{"formula": "In0.3125Ga0.6875As/GaAs on GaAs0.125P0.875(001)", "xc": "ML-HSE06 with spin–orbit coupling", "predicted bandgap of GaAs [eV]": 1.42}
{"formula": "InₓGa₁₋ₓP (x = 0.5625)/Al₀.₁₈₇₅Ga₀.₈₁₂₅As₀.₇₅P₀.₂₅, strained to GaAs (110)", "xc": "ML-HSE06 with spin–orbit coupling", "predicted bandgap of Al₀.₁₈₇₅Ga₀.₈₁₂₅As₀.₇₅P₀.₂₅ [eV]": 1.71}
{"formula": "Al₀.₆₂₅Ga₀.₃₇₅As₀.₈₇₅Sb₀.₁₂₅/AlAs, strained to GaAs (001)", "xc": "ML-HSE06 with spin–orbit coupling", "predicted bandgap of AlAs [eV]": 1.98}
{"formula": "AlₓGa₁₋ₓSb (x = 0.125)/InP, strained to ZnSe₀.₂₅Te₀.₇₅ (001)", "xc": "ML-HSE06 with spin–orbit coupling", "predicted bandgap of InP [eV]": 1.26}